ML estimates for known or invented materials (not first-principles results)

With ML-DFT-r2SCAN, we obtain for orthorhombic SeLa₅In₆ (space group Cmmm) a plasma frequency of 2.94 eV.
Calculations on the (111) cubic Si₂TeO₇ surface (space group Pa-3) with ML-DFT-r2SCAN yield an ionization energy of 7.34 eV.
With an ML model of the study of a defect (r2SCAN+rVV10, against HSE06's band edges), we obtain for the magnesium interstitial in rhombohedral As₂Te₃ (space group R-3m) (remark: further charges may be stable) a defect's formation energy in mid-gap, under the growth that favours it of 1.40 eV.
With ML-DFT-HSE06, we obtain for interstitial Pr in RbPrNb2O7 (space group Imma) (remark: further charges may be stable; 4f levels left out) a transition level above valence band (0/-1) of 3.77 eV.
With ML-HSE06 + spin-orbit coupling, we obtain for Cd0.125Mg0.875Se/In0.5Ga0.5P on InP(001) (remark: this method failed a lab check) an electron barrier from the first layer into the second of -0.41 eV.
With ML-DFT-r2SCAN, we obtain for PrErO3 (space group P21/m) a hole mass of 2.24 m_e.
Calculations on C2/c Pd5B2(100) on Fm-3m Li3Sb(111) with ML-r2SCAN+rVV10 with HSE06 band edges (remark: this method failed a lab check) yield an electron barrier of 0.85 eV.
With ML-DFT-r2SCAN, we obtain for hexagonal Sn₂GaPt₂ (space group P6₃/mmc) a shear modulus of 39.4 GPa.